# Estimates from a network trained on simulations for possibly hypothetical materials (not calculations)

Zn₂Lu₃Ca₃B₄ (Pm) / ML-r2SCAN meta-GGA / Fermi-surface rms average of vF 3.4 ×10⁵ m/s
SnHfO₄ (I4₁/a) / ML-r2SCAN meta-GGA / energy offset of the second conduction band from the first 1.7 eV
Swarts reagent (Cmcm) / ML-r2SCAN meta-GGA / maximum polar-mode LO frequency ωLO 594 cm⁻¹
Sc3MnPt4 (P4/mmm) / ML-r2SCAN meta-GGA / reflectance at 550 nm 50 %
ReSc₅Ra₂N₈ (Immm) / ML-r2SCAN meta-GGA / magnetic energy difference ΔE = E_other − EFM (lowest-energy other order) -10 meV per magnetic atom
sodium dichromate(VI) (C2/c) / ML-r2SCAN meta-GGA / ΣI_IR 4949 km/mol
MnCs₄Se₅ (I4/m) / ML-r2SCAN meta-GGA / reflectance at 450 nm 16 %
strontium tellurate (P-3) / ML-r2SCAN meta-GGA / polaron binding energy E_pol (electron) 142 meV
NbOs2Au (P4/mmm) / ML-r2SCAN meta-GGA / ε″ (interband, 3 eV) 32
Pt₄HfSc₂Y (P2/m) / ML-r2SCAN meta-GGA / unscreened free-carrier plasma energy ħω_p 4.9 eV
TaCu₂AgS₄ (I-42m) / ML-r2SCAN meta-GGA / predicted band gap in the presence of spin-orbit coupling 1.4 eV
Ba5B4O10Cl2 (C2/c) / ML-HSE06 hybrid DFT / predicted minimum direct energy gap 6.0 eV
ZrPt₂Ba₃O₉ (P6₃/mmc) / ML-r2SCAN shifted to the HSE06 gap + SOC / predicted absorption onset relative to the band gap 0.12 eV
strontium amide (P2₁/c) / ML-r2SCAN meta-GGA / hole-polaron binding energy Eb 280 meV
CuHAuBr8O (Pm) / ML-r2SCAN+rVV10 shifted to the HSE06 gap / lowest photon energy with direct absorption coefficient α_dir ≥ 10 μm⁻¹ 1.9 eV
C6H8BrP3 (C2/m) / ML-r2SCAN+rVV10 / cohesive energy with SOC 4.4 eV per atom